Surrogate-model predictions

- bixbyite In2O3, Na at an interstitial site next to the Si-on-O substitution: ML-estimated HSE06 binding energy (positive if they attract) (Si_O(-1) + Na_i(+1) → Si_O–Na_i(0)) 0.55 eV
- ZrSiO4 (I41/amd), interstitial Pd atom with charge +1, zircon-type: ML-r2SCAN migration barrier 0.31 eV
- ZrO2, Zn_Zr bound to a nearest-neighbour Zr vacancy [-6], tetragonal: estimated r2SCAN hopping barrier for long-range diffusion 2.53 eV
- β-Ga2O3 (C2/m), interstitial H next to interstitial N: surrogate HSE06 binding energy (positive if they attract) (Fermi level at the conduction band's bottom) 1.53 eV
- bulk 2H-WSe2, Ga on W's site next to Nb on W's site: estimated HSE06 (remark: shallow levels aren't counted) -1/-2 level relative to the VBM 0.69 eV
- α-Al2O3, substitutional titanium on the aluminum sublattice beside a Nb_Al substitution: ML-estimated HSE06 (remark: shallow levels aren't counted) ε(+1/0) − E_V 4.89 eV
- monoclinic hafnia, vanadium in an interstitial position neighboring a Ta substitutional on Hf: surrogate hybrid DFT (HSE06) (remark: shallow levels aren't counted) trap level E_t − E_v (+4/+3) 2.28 eV
- bulk 2H-WS2, nearest-neighbor pair of Cl substituting for S and B in place of one W atom: ML-estimated HSE06 defect-pair binding energy for B_W(-2) + Cl_S(+1) → B_W–Cl_S(-1) 1.72 eV
- h-BN, Cd_B-Co_i pair: ML-HSE06 binding energy (positive if they attract) (Cd_B(-1) + Co_i(+1) → Cd_B–Co_i(0)) 1.83 eV
- C (Fd-3m), nearest-neighbour pair of the Li interstitial and O occupying one C site: estimated HSE06 fixed-charge binding energy (q = +1) 2.09 eV
- α-quartz SiO2, Si interstitial in the first coordination shell of the As-on-O substitution: ML-predicted HSE06 (remark: shallow levels aren't counted) E(+1/-1) − E_VBM 5.92 eV
- GaN (P63mc), interstitial cobalt diffusion, wurtzite, charge +3: surrogate r2SCAN migration barrier 1.78 eV
- Hf0.5Zr0.5O2 in hafnia's polar orthorhombic form, with Hf and Zr in alternate (001) planes, single Ga atom replacing Hf adjacent to interstitial Fe: ML-predicted HSE06 reaction energy gain for Ga_Hf(-1) + Fe_i(0) → Ga_Hf–Fe_i(-1) 0.48 eV
- β-Si3N4 (P63/m), Ge on Si's site next to P on Si's site: ML-predicted HSE06 (remark: shallow levels aren't counted) E_C − ε(+1/-1) 1.88 eV
- AlN (P63mc), -4 state of Cd_Al bound to a nearest-neighbour Al vacancy, wurtzite: ML-predicted r2SCAN kinetic barrier to long-range diffusion 2.43 eV
- bixbyite Sc2O3, one Te atom in place of a host O atom directly beside Te occupying one O site: ML-predicted HSE06 (remark: shallow levels aren't counted) transition level above valence band (+6/+4) 0.46 eV
- cuprite (Cu2O), Sb_Cu substitutional defect and substitutional Ca on the Cu site on neighbouring sites: ML-estimated HSE06 binding energy of the pair in charge state +3 -0.78 eV
- 4H-SiC, nearest-neighbor pair of platinum at a silicon site and carbon at a silicon site: surrogate HSE06 (remark: shallow levels aren't counted) ε(+1/0) referenced to the valence band edge 0.44 eV
- litharge-type SnO, Re_Sn substitution paired with a vacant Sn site: ML-estimated HSE06 binding energy with the Fermi level at the valence band's top 1.72 eV
- La2O3 (P-3m1), Br interstitial, q = +3, hexagonal: surrogate HSE06 hopping barrier for long-range diffusion 1.57 eV
- diamond cubic Si (Fd-3m), Na interstitial beside Al substituting for Si: ML-predicted HSE06 binding energy associated with Al_Si(-1) + Na_i(+1) → Al_Si–Na_i(0) 0.57 eV
- C54 TiSi2, Mo_Si–V_Si complex: estimated r2SCAN migration barrier 1.92 eV
- zinc-blende GaP, single B atom replacing Ga immediately neighbouring the C_P substitutional defect: ML-predicted HSE06 pair binding energy at total charge -1 -0.19 eV
- CaF2 (Fm-3m), migration of interstitial iodine, fluorite-type, charge -1: ML-predicted r2SCAN long-range migration barrier 0.92 eV